A Si_Mg center in wurtz-stannite Cu2MgSiS4 was studied in ML-r2SCAN with HSE06 band edges (remark: further charges may be stable), where its acceptor ionization energy (0/−1) equals 2.4 eV. In0.125Ga0.875As0.6875P0.3125/Si0.21875Ge0.6875Sn0.09375 on Ge(001) was studied in ML-HSE06 + spin-orbit coupling (remark: this method failed a lab check), where its barrier height for electrons going from In0.125Ga0.875As0.6875P0.3125 to Si0.21875Ge0.6875Sn0.09375 equals 0.0 eV. amorphous Cr62B38 oxide was studied in ML-r2SCAN with HSE06's shift (remark: a learned potential made the glass; this method failed a lab check), where its predicted E_Tauc equals 3.8 eV. a RuO2 contact to ZnO (0001) was studied in ML-r2SCAN with HSE06 band edges (remark: this method failed a lab check), where its n-type SBH equals 1.0 eV. Within ML-r2SCAN, Ir4 La2 Si3 Sn1 [No. 115] is found to have an unscreened plasma frequency of 3.8 eV. Within ML-r2SCAN+rVV10, YTi7Br24 [P-1] is found to have a ΔEf of -1.5 eV per atom. amorphous TaTiGeHfOx (Ta:Ti:Ge:Hf = 39:31:18:12) was studied in ML-r2SCAN+rVV10 (remark: a learned potential made the glass), where its formation energy per atom (E_form) equals -2.9 eV per atom. Within ML-r2SCAN+rVV10 with HSE06 band edges, Mg(0001) on GeO2(110) (rutile structure) is found to have an n-type SBH of 0.2 eV. Y2Lu2O5 [Pbca] was studied in ML-r2SCAN, where its predicted electronic band gap equals 0.6 eV. Within ML-r2SCAN, Ge2 Ir1 Y2 [No. 12] is found to have an orientation-averaged linear expansion coefficient α(300 K) of 10 ppm/K. Within ML-r2SCAN+rVV10 with HSE06 band edges, the Pd (110)/1L ZrSe3 contact (remark: this method failed a lab check) is found to have an n-type SBH of 0.4 eV. The (10-11) face of La2 Ru1 Sc3 [No. 166] was studied in ML-r2SCAN, where its surface energy per unit area equals 0.9 J/m2. Within ML-r2SCAN with HSE06 band edges, Ta2Si on InAlAs2(001) (remark: this method failed a lab check) is found to have an n-type SBH of 0.6 eV. amorphous TaAlSiOx (Ta:Al:Si = 51:34:15) was studied in ML-r2SCAN (remark: a learned potential made the glass), where its predicted band gap including tail states equals 3.7 eV. Within ML-r2SCAN, Al2 Se2 Te1 [No. 9] is found to have a shear elastic modulus of 21 GPa. La8 Li4 Nb3 O24 V1 [No. 6] was studied in ML-r2SCAN+U, where its shear elastic modulus equals 58 GPa.